Estimates, from a fitted model

ML-estimated direct gap [eV]
Fe0.2B1.8O3 is 3.8
Co2 Cr2 K2 O7 is 2.2
trigonal Ga2 Ni1 Se4 [P-3m1] is 1.1
Sr3Ag2Sn2Se8 [I-43d] is 1.8
Ba0.47Sr0.53SnS3 is 2.2
Al1.02In1.96P1.6Ga1.02As2.4 is 1.8
Ta0.5Zr0.5Sb0.4O1.6 is 0.9
Ag2 In2 O3 Se1 is 1.1
As1 Ba1 Rb1 S4 is 3.0
Ge0.68Sn0.32S is 1.4
As6 Cd6 Cr1 Ga1 S18 is 2.2
NiGe3As3 is 0.67
rhombohedral Bi1 Nb1 O6 Sr2 [R-3] is 3.3
Sn0.97Ge0.03Se is 1.0
Al16C9N4 is 2.9
Y9Mg2Si6S24Br7 is 3.4
Sn0.99In0.01S is 1.3
C4H7ClO2IBr is 4.4
aluminium monosulfide is 3.6
BaH3C3O7 is 5.0
ordered Rb1.5Cs0.5O3 is 2.1
BaDy0.3In0.7AgSe3 is 2.1
Mo0.73La0.27S2 is 1.1
In6 Pb1 Se10 is 1.8